At the ML-BEEF-vdW, on RPBE's structures level, the (0001) facet of Mg4SnC3 (space group P6_3/mmc) shows a BEEF-vdW hydrogen adsorption energy E_ads of -0.32 eV.
At the ML-HSE level, ZnCdCu2ClF7 (space group Cm) shows a predicted band-gap energy of 4.05 eV.